# Values estimated by a neural network for possibly hypothetical materials (not first-principles results)

Task: estimate the ML-r2SCAN meta-GGA result for Mg/Ni site exchange in MgNi3O4 (Pmn2_1, no. 31) (charge: 0).
Answer: formation energy of a close antisite pair 0.04 eV

Task: estimate the ML-r2SCAN+U result for the (001) surface of Mg3Co7Ge5O20 (C2/m).
Answer: VBM depth below vacuum 5.54 eV

Q: What does ML-HSE06 hybrid DFT give for the MgZnSe2(110) surface (Pmn2_1, no. 31) (from the bulk band edges)?
A: The VBM depth below vacuum is 6.58 eV.

Q: What does ML-r2SCAN+rVV10 give for Fm-3m PbSe(110) on I4/mmm Sr3Ti2O7(001) (remark: this method failed a lab check)?
A: The work of interfacial separation is 0.54 J/m2.

Q: What does ML-r2SCAN meta-GGA give for Ga3Pt7Rh12 (Cmm2)?
A: The predicted energy gap is 0.00 eV.

Task: estimate the ML-r2SCAN with hybrid band edges result for amorphous Al0.5Dy0.5O1.09P0.27 on 4H-SiC (remark: a learned potential made the glass; this method failed a lab check; 4f levels left out).
Answer: electron barrier height 0.54 eV

Q: What does ML-r2SCAN meta-GGA give for Hf3Rb3MnBi2 (P-62m)?
A: The G is 14.4 GPa.

Task: estimate the ML-r2SCAN meta-GGA result for Ca18Si4Sn2H3N3 (P2_1/c, no. 14).
Answer: formation energy from the elements -0.76 eV/atom

Task: estimate the ML-r2SCAN+rVV10 with HSE06 band edges result for the As_{Se} defect in Ag2InAlSe4 (I-4, no. 82) (optimal growth conditions for forming the defect) (remark: further charges may be stable).
Answer: defect formation energy E^f for a mid-gap Fermi level 1.11 eV

Q: What does ML-r2SCAN meta-GGA give for a RuY gate on amorphous hafnium silicate (remark: a learned potential made the glass; this method failed a lab check)?
A: The Φm,eff is 3.74 eV.

Task: estimate the ML model of the study of adsorption in HSE06+D4 (starting from r2SCAN's structures) result for the (010) surface of CaPTe3 (P21/c).
Answer: adsorption energy ΔE_S calculated with HSE06+D4 0.15 eV

Q: What does ML-r2SCAN meta-GGA give for Na6P4O10·4H2O (P-1, no. 2)?
A: The hole mass is 12.3 m₀.

Q: What does ML-r2SCAN meta-GGA give for BaMg2NbVO8 (Pmm2, no. 25)?
A: The κL (avg., isotopically pure, 300 K, r2SCAN-BTE) is 1.87 W/m·K.

Task: estimate the ML-r2SCAN+rVV10 with HSE06 band edges result for a chromium(110)/rock salt-structured calcium oxide (001) stack.
Answer: barrier height ΦBn 2.04 eV

Q: What does ML-HSE06 hybrid DFT give for Ba2Ca(SmO3)2 (C2/m, no. 12) (remark: 4f levels left out)?
A: The predicted energy gap is 4.49 eV.

Q: What does ML-r2SCAN meta-GGA give for FeB2 (Pnma, no. 62)?
A: The κL (avg., isotopically pure, 300 K, r2SCAN-BTE) is 56 W/m·K.

Q: What does ML-r2SCAN+rVV10 give for amorphous S27Ga53Se20 (remark: a learned potential made the glass)?
A: The Young's modulus of elasticity is 57 GPa.

Q: What does ML-r2SCAN meta-GGA give for the Ru host with Pd solute at T = 500 K?
A: The GB segregation free energy is -0.39 eV.

Task: estimate the ML-r2SCAN meta-GGA result for Sc2CrRu5P2 (P4/mbm, no. 127).
Answer: Drude plasma frequency 2.49 eV

Task: estimate the ML-r2SCAN+rVV10 result for the (100) surface of AuPdSb (F-43m).
Answer: work function 4.78 eV

Q: What does ML-r2SCAN meta-GGA give for the V_{S}[0] defect in Rb2TeS2 (P4_2/m, no. 84) (S-rich regime)?
A: The E_form is 1.27 eV.

Q: What does an ML model of a learned potential give for amorphous Si49Al47Ta4 oxide?
A: The mass per unit volume is 2.69 g cm⁻³.

Q: What does ML-r2SCAN+rVV10 give for M'-GdTaO4(001) on trigonal CaZn2P2(0001) (remark: this method failed a lab check)?
A: The work of interfacial separation is 0.72 J/m2.

Q: What does ML-r2SCAN meta-GGA give for Li3Mg2F7 (Cmc2_1, no. 36)?
A: The electronic part of the relative permittivity (εel) is 1.96.

Task: estimate the ML-r2SCAN meta-GGA result for BiMgNpO5 (P21/c).
Answer: G 42.6 GPa

Q: What does ML-r2SCAN meta-GGA give for Si/Rh site exchange in RhSi3 (Cmce, no. 64) (charge: 0)?
A: The formation energy of a close antisite pair is 1.91 eV.

Task: estimate the ML-r2SCAN meta-GGA result for Li12UN6 (R-3, no. 148).
Answer: electronic part of the relative permittivity (εel) 5.16

Q: What does ML-r2SCAN meta-GGA give for Cr2NiRh6 (Fmmm, no. 69)?
A: The Drude plasma frequency is 4.66 eV.

Q: What does ML-r2SCAN meta-GGA give for the Sr5Ta5O17(011) surface (Pnnm, no. 58)?
A: The work function is 2.58 eV.

Q: What does ML-r2SCAN meta-GGA give for a-Ta-Ba-Ge-O (cation ratio Ta:Ba:Ge = 67:23:10) (remark: a learned potential made the glass)?
A: The static dielectric constant is 15.9.

Q: What does ML-RPBE give for the (110) surface of Hf4GaFe12Si7 (Cmcm)?
A: The DFT-RPBE adsorption energy E_ads of O is -1.81 eV.

Q: What does ML-r2SCAN+rVV10 give for amorphous Sn57Ga22Ag16Zn5 oxide (remark: a learned potential made the glass)?
A: The density (d) is 6.48 g cm⁻³.